# Surrogate-model predictions for possibly hypothetical materials

With ML-r2SCAN+rVV10, we obtain for RuSe₂(100) on a HfTe₂(0001) substrate (remark: this method failed a lab check) a work of separation of 0.46 J/m².
Calculations on amorphous Sn38Na30Zn26Ga6 oxide with ML-r2SCAN+rVV10 (remark: a learned potential made the glass) yield a formation energy of -1.78 eV/atom.
Calculations on PbTiO3/LaAlO3 on SrTiO3(001) with an ML model of a dielectric-dependent hybrid + SOC (remark: this method failed a lab check) yield an electron barrier from the first layer into the second of 1.91 eV.
With ML-r2SCAN+rVV10, we obtain for the monoclinic SiWS₂O₂(011) surface (No. 14) a surface energy of 0.66 J/m2.
Calculations on MgAl2SiO6 (P212121) with ML-r2SCAN meta-GGA yield a mean linear thermal expansion at 300 K of 6.1 ppm/K.
With ML-r2SCAN meta-GGA, we obtain for Zn and P on each other's sites in BeZn2P2 (I-42d) (charge: 0) an energy to exchange two nearby atoms of 2.88 eV.
Calculations on rhombohedral YTmP₂ (No. 166) with ML-HSE06 hybrid DFT (remark: 4f levels left out) yield an estimated band gap of 0.00 eV.
With ML-r2SCAN+rVV10, we obtain for melt-quenched amorphous La-Al-O (cation ratio La:Al = 82:18) (remark: a learned potential made the glass) a density of 5.85 g/cm³.